ML estimates for possibly hypothetical materials (not calculations):

Crystal & Method & Remark & Result \\
\hline
P-43m Cu3VS4(110) on R3m GeTe(11-20), fit 2 & ML-r2SCAN+rVV10 with HSE06 band edges & - & band offset CBM(Cu₃VS₄) − CBM(GeTe) 0.67 eV \\
Mg₄Ta₂O₉ (0001)/CuAlTe₂ (001) interface & ML-r2SCAN+rVV10 with HSE06 band edges & - & band offset CBM(Mg₄Ta₂O₉) − CBM(CuAlTe₂) 3.27 eV \\
BaF₂ (111)/Ge (111) interface & ML-r2SCAN+rVV10 with HSE06 band edges & - & band offset CBM(BaF₂) − CBM(Ge) 2.62 eV \\
ZnTe (100)/GaP (110) interface & ML-r2SCAN+rVV10 with HSE06 band edges & - & band offset CBM(ZnTe) − CBM(GaP) 0.14 eV \\
PbCl₂ (001)/CdAs₂ (100) interface & ML-r2SCAN+rVV10 with HSE06 band edges & - & band offset CBM(PbCl₂) − CBM(CdAs₂) 0.71 eV \\
SrMnO₃ (100)/AlAs (110) interface & ML-r2SCAN+rVV10 with HSE06 band edges & - & band offset CBM(SrMnO₃) − CBM(AlAs) -1.27 eV \\
NaCl (100)/TeO₃ (123̄2) interface & ML-r2SCAN+rVV10 with HSE06 band edges & - & band offset CBM(NaCl) − CBM(TeO₃) 4.65 eV \\
KHgF₃ (110)/CdZnS₂ (100) [P4̄m2] [zincblende (110)] interface & ML-r2SCAN+rVV10 with HSE06 band edges & - & band offset CBM(KHgF₃) − CBM(CdZnS₂) -1.37 eV \\
FeAs₂ (101)/cubic GaN (110) interface & ML-r2SCAN+rVV10 with HSE06 band edges & - & band offset CBM(FeAs₂) − CBM(GaN) -0.14 eV \\
RbBr (110)/K₃P (0001) interface, lattice match 2 & ML-r2SCAN+rVV10 with HSE06 band edges & - & band offset CBM(RbBr) − CBM(K₃P) 0.38 eV \\
SrF₂ (110)/Ca₃Ti₂O₇ (100) interface, lattice match 2 & ML-r2SCAN+rVV10 with HSE06 band edges & - & band offset CBM(SrF₂) − CBM(Ca₃Ti₂O₇) 1.65 eV \\
CaCN₂ (112̄0)/Ca₃BiN (100) interface & ML-r2SCAN+rVV10 with HSE06 band edges & - & band offset CBM(CaCN₂) − CBM(Ca₃BiN) 0.77 eV \\
Ba₃In₂O₆ (001)/GdVO₄ (100) interface & ML-r2SCAN+rVV10 with HSE06 band edges & 4f levels left out & band offset CBM(Ba₃In₂O₆) − CBM(GdVO₄) -0.59 eV \\
InSe (0001) [P6₃/mmc]/Zr₃GeO₈ (101) interface & ML-r2SCAN+rVV10 with HSE06 band edges & - & band offset CBM(InSe) − CBM(Zr₃GeO₈) -3.28 eV \\
PbO (100)/LaBO₃ (011) interface & ML-r2SCAN+rVV10 with HSE06 band edges & - & band offset CBM(PbO) − CBM(LaBO₃) -3.07 eV \\
Ba₂SnO₄ (001)/BiTaO₄ (010) interface & ML-r2SCAN+rVV10 with HSE06 band edges & - & band offset CBM(Ba₂SnO₄) − CBM(BiTaO₄) 0.44 eV \\